Fe(100)/single-layer MoTe2 by ML-r2SCAN+rVV10 → energy per unit area to separate the interface into unrelaxed slabs 1.21 J/m2
Ir(110)/single-layer ZrS2 by ML-r2SCAN+rVV10 → energy per unit area to separate the interface into unrelaxed slabs 2.36 J/m2
monolayer BiOBr on Au(110) by ML-r2SCAN+rVV10 → energy per unit area to separate the interface into unrelaxed slabs 0.45 J/m2
TaC(100)/single-layer WS2 by ML-r2SCAN+rVV10 → energy per unit area to separate the interface into unrelaxed slabs 0.65 J/m2